Neural-network predictions for possibly hypothetical materials (not calculations)

[ML-HSE06 + SOC] Al₀.₃₇₅Ga₀.₆₂₅As₀.₉₃₇₅P₀.₀₆₂₅/InGaAs (6.25% In) heterostructure (substrate: InP(001)) (remark: this method failed a lab check): electron barrier from the first layer into the second = -0.43 eV
[ML-r2SCAN+rVV10 with HSE06 band edges] Yb (111) deposited on MgAl₂C₂ (0001) (remark: this method failed a lab check): electron barrier = 1.31 eV
[ML-r²SCAN] amorphous SiO₂–HfO₂ dielectric stack incorporating a layer of Li–Te–O with cation fractions of 50% Li and 50% Te (remark: a learned potential made the glass; this method failed a lab check; the HfO2 is largely crystalline): threshold shift = -0.943 V
[ML-r²SCAN] glassy La₀.₇₂Ba₀.₂₈O₁.₃₆ (remark: a learned potential made the glass): static dielectric constant = 22.5
[ML-r²SCAN] ordered K₀.₂₅Li₀.₇₅NH₂ (I-4) (remark: without LO-TO splitting): highest zone-center phonon = 3560 cm-1
[ML-r2SCAN+rVV10] ZnCdS2 (Cc), (010) surface, from the bulk band edges: ionization potential = 6.25 eV
[ML-HSE06] UC₅O₆N₂H₂ (C2/c): estimated band gap = 3.83 eV
[ML-r2SCAN with HSE06 band edges] Ba₂La₂O₅ (Pbam), H at an interstitial site, in the growth that favours it most (remark: further charges may be stable): formation energy with Fermi level in mid gap = 0.37 eV
[ML-r²SCAN] ordered PbHf₀.₈Ti₀.₂O₃ (R3c), neutral vacancy on the O sublattice, O-rich: formation energy = 5.48 eV
[ML-r2SCAN+rVV10] glassy Se₀.₄₄Si₀.₃₅Te₀.₂₁ (remark: a learned potential made the glass): density = 3.57 g/cm³
[ML-r2SCAN+rVV10 with HSE06 band edges] Al (110)/1L WSSe (S side down) contact (remark: this method failed a lab check): electron barrier = 0.31 eV
[ML-r2SCAN+rVV10] HgBiAs (Aem2), (100)-oriented surface: surface energy = 0.38 J/m2
[ML-r²SCAN] NbRh₄Sr₃ (I4/mmm), (114)-oriented surface: work function = 2.82 eV
[ML-r2SCAN+U+rVV10] C₁₀H₂₀CaO₁₂ (P-1): hole mass = 9.9 m_e
[ML-r2SCAN+rVV10] PdTe₂/1L SnS₂ contact: unrelaxed work of separation = 0.24 J/m²
[ML-DD-RSH-CAM] Mg₃Se₂S (Cc), S-on-Mg antisite (remark: further charges may be stable): transition level above valence band (0/-1) = 2.77 eV